Estimates for ideal, clean interfaces

Within surrogate r2SCAN+rVV10, a film of Bi(01-12) on CaMg2As2(0001) (remark: this method failed a lab check: work of separation) is found to have an interfacial work of separation of 0.51 J/m2.
Within surrogate r2SCAN+rVV10, a film of Hf(0001) on SiC2N4(111) (remark: this method failed a lab check: work of separation) is found to have an interfacial work of separation of 2.59 J/m2.
a film of ZrC(100) on CdZnTe2(100) [zincblende (110)] was studied in surrogate r2SCAN+rVV10 (remark: this method failed a lab check: work of separation), where its interfacial work of separation equals 0.66 J/m2.
Within surrogate r2SCAN+rVV10, Ba(110) on top of AlF3(01−12) (rhombohedral trifluoride structure) (remark: this method failed a lab check: a work of adhesion's change between two substrates) is found to have an interfacial work of separation of 0.92 J/m2.
Within surrogate r2SCAN+rVV10, P63/mmc Ta4AlC3(0001) on F-43m GaN(100) (remark: this method failed a lab check: work of separation) is found to have an interfacial work of separation of 5.29 J/m2.
a film of Ru2B3(10-10) on AlWO4(20-1) was studied in surrogate r2SCAN+rVV10 (remark: this method failed a lab check: work of separation), where its interfacial work of separation equals 1.97 J/m2.
Within surrogate r2SCAN+rVV10, a film of Mo(110) on Sr2ZnN2(110) (remark: this method failed a lab check: work of separation) is found to have an interfacial work of separation of 2.36 J/m2.
a film of SrMg(110) on HfMo2(110) was studied in surrogate r2SCAN+rVV10, where its interfacial work of separation equals 2.26 J/m2.
Within surrogate r2SCAN+rVV10, a film of Tl(0001) on TiSi2(010) [Cmcm] is found to have an interfacial work of separation of 1.65 J/m2.
a film of Co2FeAl(110) on YSF(10-10) was studied in surrogate r2SCAN+rVV10 (remark: this method failed a lab check: work of separation), where its interfacial work of separation equals 1.37 J/m2.
Within surrogate r2SCAN+rVV10, a film of TmTl(100) on SrHfO3(010) (remark: this method failed a lab check: work of separation) is found to have an interfacial work of separation of 2.05 J/m2.
Within surrogate r2SCAN+rVV10, P4/mmm NbIr(110) on P63/mmc Zr3Al3C5(0001) is found to have an interfacial work of separation of 3.88 J/m2.